La<sub>2</sub>SiC (space group P2<sub>1</sub>/m) by ML-DFT (r2SCAN) => net spin moment 0.001 μ_B/atom
K<sub>2</sub>TeOF<sub>4</sub> (space group C2/c) by ML-r2SCAN+rVV10 => m*<sub>DOS</sub> (electrons) 4.0 m_e